Estimates, from a fitted model

For each compound: ML-estimated band gap E_g [eV]; ML-estimated enthalpy of formation from the elements [eV/atom]; ML-estimated highest phonon frequency ω_max [cm^-1]; ML-estimated volume per atom [Å³ per atom]; ML-estimated thermal conductivity κ [W/(m K)]
La1.6Ti0.4O2.28N0.66 | 2.21, -3.20, 745, 15.0, 2.0
Sr₂CuSO₆ | 2.79, -2.34, 1127, 12.9, 2.4
La0.04Nb1.96O5 | 3.43, -2.83, 951, 13.7, 2.6
GaAs0.24P0.76 | 2.13, -0.49, 375, 21, 25
Al₀.₀₈P₂Sn₀.₉₂Zn | 1.62, -0.32, 385, 23, 6.8
Al₀.₆₂₀₈Ge₀.₀₁₉₂In₀.₁₃Ga₀.₂₃N | 4.06, -1.18, 802, 11.3, 12
cobalt thallium iron sulfide CoTl₂Fe₂S₅ | 0.81, -0.51, 388, 22, 1.9
chromium fluoride CrF₆ | 3.07, -2.03, 854, 13.4, 1.6
Co₂S₂.₄Se₀.₆ | 0.45, -0.52, 398, 14.9, 5.2
Ag₂HgGeS₄ | 1.82, -0.30, 401, 23, 0.51
orthorhombic Na₂Mg₀.₀₁Zn₀.₉₉Sn₂S₆ (Fdd2, #43) | 2.93, -0.84, 402, 25, 1.2
Hf₀.₉₇N₀.₀₃O₂ | 5.51, -3.85, 801, 11.4, 7.0
Li₂SeIrO₆ | 1.45, -1.38, 868, 10.6, 3.5
Ce0.3La0.7N | 1.22, -1.66, 507, 17.5, 2.3
Li₀.₈₉₂Ga₅.₅₀₃Se₇.₃₇₆₉S₀.₂₂₈₁ | 2.43, -0.87, 374, 24, 2.7
VAs₂₄O₄₁ | 2.65, -1.42, 894, 15.6, 2.4
orthorhombic yttrium scandium indium sulfide Y₂.₉₆Sc₀.₀₄InS₆ (Cmc2₁, #36) | 2.45, -1.96, 361, 23, 1.6
potassium zinc chloride K₃ZnCl₅ | 6.42, -2.06, 287, 28, 1.1
RbHo(CS₃)₂ | 2.98, -0.89, 1103, 23, 1.1
niobium bismuth oxide NbBi₃O₇ | 2.70, -1.79, 840, 14.7, 0.9
cesium indium bromide Cs₃In₂Br₉ | 3.54, -1.57, 218, 36, 0.44
PrTi₂SbO₈ | 3.29, -2.97, 843, 12.4, 2.3
Ca₃LaTa₃Ru₃O₁₈ | 1.17, -2.66, 860, 12.3, 2.2
lithium gallium aluminum telluride LiGa₀.₅Al₀.₅Te₂ | 2.27, -0.77, 372, 29, 3.4